{"formula": "SnPm₃₀P₃₀Se", "sg": "R3̄, No. 148", "xc": "ML-HSEsol", "remark": "4f levels left out", "predicted E_gap [eV]": 0.03}
{"formula": "HgBaTe2", "sg": "R3m", "xc": "ML-HSEsol", "remark": "without LO-TO splitting", "highest Γ-point phonon frequency [cm⁻¹]": 140}
{"formula": "Ga₂Hf₂N(011) surface", "sg": "P1̄, No. 2", "xc": "ML-r2SCAN meta-GGA", "surface energy σ [J/m²]": 1.44}
{"formula": "Se₄₉S₂₄As₁₈Al₉ glass", "xc": "an ML model of a learned potential", "ρ [g/cc]": 3.64}
{"formula": "Ir₃Cr₂Ti(310) surface", "sg": "Cmmm, No. 65", "xc": "ML-GGA-PBEsol", "work function Φ [eV]": 4.69}
{"formula": "SrAg3Ga2", "sg": "P6/mmm", "case": "neutral Sr vacancy, Sr-rich", "xc": "ML-r2SCAN meta-GGA", "ΔE_f [eV]": 2.42}
{"formula": "AgSbSeS", "sg": "P1, No. 1", "xc": "ML-r2SCAN meta-GGA", "bulk elastic modulus [GPa]": 24.7}
{"formula": "Sn (tin)", "sg": "C2/m, No. 12", "case": "neutral lattice vacancy, Sn-rich limit", "xc": "ML-r2SCAN+rVV10", "ΔE_f [eV]": 0.99}